Machine-learning estimates, not calculations

{"compound": "Pmmn Cu3Al(100) on Fm-3m Na2Te(111)", "method": "surrogate r2SCAN+rVV10", "remark": "this method failed a lab check: work of separation", "work per unit area to separate the interface into two free surfaces [J/m²]": 0.55}
{"compound": "Hf2Ge(112) (I4/mcm)/Hf(0001) (P6_3/mmc)", "method": "surrogate r2SCAN+rVV10", "work per unit area to separate the interface into two free surfaces [J/m²]": 4.13}
{"compound": "RuO2(101) (rutile type) with a Ta(110) overlayer", "method": "surrogate r2SCAN+rVV10", "remark": "this method has passed no lab check, and failed one on pairs that react", "reversible work per unit area to separate the interface into two free surfaces [J/m²]": 5.16}
{"compound": "Co2AlSi2(01-11) (P-3m1)/TiSi2(010) (Cmcm)", "method": "surrogate r2SCAN+rVV10", "work per unit area to separate the interface into two free surfaces [J/m²]": 2.95}
{"compound": "NbIr(101) (P4/mmm)/SiO2(01-11) (P3_221)", "method": "surrogate r2SCAN+rVV10", "remark": "this method failed a lab check: work of separation", "work per unit area to separate the interface into two free surfaces [J/m²]": 2.23}
{"compound": "Mo(110) (Im-3m)/AlGaAs2(100) (P-4m2) [zincblende (110)]", "method": "surrogate r2SCAN+rVV10", "remark": "this method failed a lab check: work of separation", "work per unit area to separate the interface into two free surfaces [J/m²]": 2.68}
{"compound": "TaTe2(20-1) (C2/m)/Cr2AlC(0001) (P6_3/mmc)", "method": "surrogate r2SCAN+rVV10", "work per unit area to separate the interface into two free surfaces [J/m²]": 1.94}
{"compound": "P63/mcm Ti5Si3(0001) on Fm-3m PbS(111)", "method": "surrogate r2SCAN+rVV10", "remark": "this method failed a lab check: work of separation", "work per unit area to separate the interface into two free surfaces [J/m²]": 2.4}
{"compound": "HfN(100) (Fm-3m)/Nb3B4(001) (Immm)", "method": "surrogate r2SCAN+rVV10", "work per unit area to separate the interface into two free surfaces [J/m²]": 5.41}
{"compound": "K-terminated KMgF3(001) (cubic perovskite type) with an Au(001) overlayer", "method": "surrogate r2SCAN+rVV10", "remark": "this method failed a lab check: a work of adhesion's change between two substrates", "reversible work per unit area to separate the interface into two free surfaces [J/m²]": 0.37}
{"compound": "Zr2Si(101) (I4/mcm)/HoMg(100) (Pm-3m)", "method": "surrogate r2SCAN+rVV10", "work per unit area to separate the interface into two free surfaces [J/m²]": 2.52}
{"compound": "TlBiTe2(0001) (R-3m)/PtO2(010) (Pnnm)", "method": "surrogate r2SCAN+rVV10", "work per unit area to separate the interface into two free surfaces [J/m²]": 1.19}
{"compound": "TiTe2(0001) (P-3m1)/TiAl3(101) (I4/mmm)", "method": "surrogate r2SCAN+rVV10", "work per unit area to separate the interface into two free surfaces [J/m²]": 1.19}
{"compound": "NiS(02-21) (R3m)/Ca3GeO(121) (Imma)", "method": "surrogate r2SCAN+rVV10", "remark": "this method failed a lab check: work of separation", "work per unit area to separate the interface into two free surfaces [J/m²]": 1.78}
{"compound": "PtSn2(111) (Fm-3m)/Zr2N2S(0001) (P6_3/mmc)", "method": "surrogate r2SCAN+rVV10", "remark": "this method failed a lab check: work of separation", "work per unit area to separate the interface into two free surfaces [J/m²]": 0.72}
{"compound": "Ti2O(0001) (P-3m1)/Pd16S7(110) (I-43m)", "method": "surrogate r2SCAN+rVV10", "work per unit area to separate the interface into two free surfaces [J/m²]": 4.76}
{"compound": "MoC(10-11) (P-6m2)/Ba3V2O8(0001) (R-3m)", "method": "surrogate r2SCAN+rVV10", "remark": "this method failed a lab check: work of separation", "work per unit area to separate the interface into two free surfaces [J/m²]": 0.68}
{"compound": "TiAl-terminated Ti3AlN(111) (antiperovskite type) with a TiAl(101) overlayer", "method": "surrogate r2SCAN+rVV10", "remark": "this method has passed no lab check, and failed one on pairs that react", "reversible work per unit area to separate the interface into two free surfaces [J/m²]": 3.97}
{"compound": "YSi2(10-10) (P6/mmm)/BaHCl(001) (P4/nmm)", "method": "surrogate r2SCAN+rVV10", "remark": "this method failed a lab check: work of separation", "work per unit area to separate the interface into two free surfaces [J/m²]": 0.3}
{"compound": "CoPt(001) (P4/mmm)/Ti3AlC2(0001) (P6_3/mmc)", "method": "surrogate r2SCAN+rVV10", "work per unit area to separate the interface into two free surfaces [J/m²]": 5.34}
{"compound": "TiSe(10-10) (P6_3/mmc)/Mg2Ge(110) (Fm-3m)", "method": "surrogate r2SCAN+rVV10", "remark": "this method failed a lab check: work of separation", "work per unit area to separate the interface into two free surfaces [J/m²]": 0.8}
{"compound": "Ti(10-10) (P6_3/mmc)/Ti2C(100) (Fd-3m)", "method": "surrogate r2SCAN+rVV10", "work per unit area to separate the interface into two free surfaces [J/m²]": 3.8}
{"compound": "PtGe(001) (Pnma)/K2PtCl4(001) (P4/mmm)", "method": "surrogate r2SCAN+rVV10", "remark": "this method failed a lab check: work of separation", "work per unit area to separate the interface into two free surfaces [J/m²]": 0.3}
{"compound": "P63/mmc InSe(0001) on Fm-3m GeTe(111)", "method": "surrogate r2SCAN+rVV10", "work per unit area to separate the interface into two free surfaces [J/m²]": 0.38}